ML estimates for possibly hypothetical materials:

[ML-r2SCAN] AlHgKSe3(110) surface (P21/c, monoclinic): ionization energy = 5.19 eV
[ML-r2SCAN] Pd5Te4 (C2, monoclinic): bulk modulus = 89 GPa
[ML-r2SCAN] Ac2GeH3 (Cmcm, orthorhombic): shear modulus = 32.5 GPa
[ML-r2SCAN+rVV10 with HSE06 band edges] Cu3Au(111) on Al2O3(01−12) (corundum structure): electron barrier = 4.24 eV
[ML-r2SCAN+rVV10 with HSE06 band edges] monolayer WSSe (S side down) on Au(110) (remark: this method failed a lab check): electron barrier = 0.48 eV
[an ML model of a dielectric-dependent hybrid + SOC] BaZr0.25Ge0.75O3/NaTaO3 interface grown on KNbO3(001) (remark: this method failed a lab check): electron barrier from the first layer into the second = 0.10 eV
[ML-r2SCAN with HSE06 band edges] NaCuPuS3 (Cmcm), Mg on Cu's site, in the growth that favours it most (remark: further charges may be stable): formation energy with Fermi level in mid gap = 0.46 eV
[ML-r2SCAN+rVV10] Ti2CCl2–monolayer SnS2 interface: unrelaxed work of separation = 0.23 J/m²